Machine-learning estimates, not calculations

fcc Cu (100) grown on monoclinic MgGeO3 (110) was studied in estimated r²SCAN+rVV10 (remark: this method failed a lab check: work of separation), where its ideal work of separation equals 0.82 J/m2.

orthorhombic Ti6Ge5 (011) grown on orthorhombic LaScO3 (111) was studied in estimated r²SCAN+rVV10 (remark: this method failed a lab check: work of separation), where its ideal work of separation equals 1.99 J/m2.

body-centered tetragonal In (101) grown on A15 Nb3Au (100) was studied in estimated r²SCAN+rVV10, where its ideal work of separation equals 2.59 J/m2.

ε-ZnO2H2 (001) grown on cubic Cu3NbS4 (100) was studied in estimated r²SCAN+rVV10, where its ideal work of separation equals 0.63 J/m2.

Within estimated r²SCAN+rVV10, cubic YMg (111) grown on hexagonal Mg (10-10) is found to have an ideal work of separation of 1.72 J/m2.

Within estimated r²SCAN+rVV10, Os (0001) on HfSiO4 (101) (remark: this method failed a lab check: a work of adhesion's change between two substrates) is found to have an ideal work of separation of 1.21 J/m2.

Within estimated r²SCAN+rVV10, trigonal CaMg2Bi2 (0001) grown on orthorhombic Si2N2O (110) is found to have an ideal work of separation of 1.43 J/m2.

Within estimated r²SCAN+rVV10, Rh (001) on Mo2C (101) (remark: this method has passed no lab check, and failed one on pairs that react) is found to have an ideal work of separation of 4.82 J/m2.

Within estimated r²SCAN+rVV10, Pbcn FeAl3Si2(100) on I41/amd HfSiO4(110) (remark: this method failed a lab check: work of separation) is found to have an ideal work of separation of 1.29 J/m2.

hexagonal AlN (10-10) grown on orthorhombic LiC (101) was studied in estimated r²SCAN+rVV10, where its ideal work of separation equals 1.55 J/m2.

WC-type ZrTe (10-10) grown on orthorhombic Y3TaO7 (110) was studied in estimated r²SCAN+rVV10 (remark: this method failed a lab check: work of separation), where its ideal work of separation equals 0.63 J/m2.

Within estimated r²SCAN+rVV10, rutile RuO2 (100) grown on hexagonal Pd2Si (10-10) is found to have an ideal work of separation of 2.23 J/m2.